Surrogate-model predictions

Q: What does surrogate HSE06 give for As on the N site next to Ta in place of one Si atom in orthorhombic Si2N2O (remark: shallow levels aren't counted)?
A: The +1/0 thermodynamic level (from VBM) is 4.02 eV.

Q: What does surrogate HSE06 give for a complex of a Ni atom occupying a Ga site and a Ga vacancy in zinc-blende GaAs?
A: The binding energy of the -2 complex is 0.05 eV.

Q: What does estimated HSE06 give for a complex of a single N interstitial and the Li_Mg substitutional defect at nearest-neighbour separation in rock-salt MgO?
A: The stabilization energy of the pair in Li_Mg(-1) + N_i(-1) → Li_Mg–N_i(-2) is -0.26 eV.

Task: estimate the ML-predicted HSE06 result for I_O bound to a nearest-neighbour O vacancy, q = +1 in tetragonal ZrO2.
Answer: long-range migration barrier 3.02 eV

Task: estimate the ML-predicted HSE06 result for the interstitial Lu atom [+1] in Sc2O3 (bixbyite).
Answer: rate-limiting migration barrier 2.04 eV

Task: estimate the ML-predicted HSE06 result for a C atom at an interstitial site beside a C_Ge substitution in diamond-cubic Ge (remark: shallow levels aren't counted).
Answer: transition level above valence band (0/-1) 0.73 eV

Task: estimate the ML-predicted HSE06 result for S on the Se site next to Ti replacing a W atom in bulk 2H-WSe2.
Answer: binding energy (positive if they attract) (S_Se(0) + Ti_W(-2) → S_Se–Ti_W(-2)) 0.07 eV

Task: estimate the ML-estimated HSE06 result for a lithium atom at an interstitial site beside an oxygen vacancy in alpha-quartz SiO2 in P3221 (remark: shallow levels aren't counted).
Answer: energy of the 0/-1 transition above the valence band top 6.63 eV

Task: estimate the surrogate HSE06 result for Na replacing a La atom paired with an O interstitial in hexagonal La2O3 (remark: shallow levels aren't counted).
Answer: (-2/-4) level measured from the valence band maximum 2.52 eV

Q: What does ML-estimated HSE06 give for one F atom in an interstitial position and the Sn-on-Ga substitution on neighbouring sites in wurtzite GaN?
A: The defect-pair binding energy for Sn_Ga(+1) + F_i(-1) → Sn_Ga–F_i(0) is 0.62 eV.

Q: What does estimated HSE06 give for substitutional Mo on the Ga site next to one C atom in place of a host O atom in β-Ga2O3?
A: The fixed-charge binding energy for C_O(0) + Mo_Ga(+1) → C_O–Mo_Ga(+1) is 0.66 eV.

Task: estimate the ML-estimated HSE06 result for Fe in place of one Hf atom next to P in place of one Hf atom in monoclinic HfO2 in P21/c.
Answer: association energy for Fe_Hf(-2) + P_Hf(-3) → Fe_Hf–P_Hf(-5) -0.69 eV

Q: What does ML-predicted HSE06 give for a Re atom occupying an In site paired with a Zn_i interstitial in InGaZnO4 in P2/m (an ordered alloy) (remark: shallow levels aren't counted)?
A: The +5/+4 thermodynamic level below the CBM is 1.68 eV.

Task: estimate the ML-predicted HSE06 result for P at a site normally held by O immediately neighbouring one Co atom in an interstitial position in cubic Y2O3 in Ia-3 (remark: shallow levels aren't counted).
Answer: ε(+5/+4) referenced to the valence band edge 1.53 eV

Task: estimate the estimated HSE06 result for I at an O site next to a Nb atom occupying a Ti site in anatase TiO2 in I41/amd (remark: shallow levels aren't counted).
Answer: +7/+6 charge-state transition energy above the VBM 0.45 eV

Q: What does ML-predicted HSE06 give for a nearest-neighbor pair of an extra, interstitial potassium atom and interstitial chromium in β-Si3N4?
A: The binding energy with the Fermi level at the conduction band's bottom is 0.49 eV.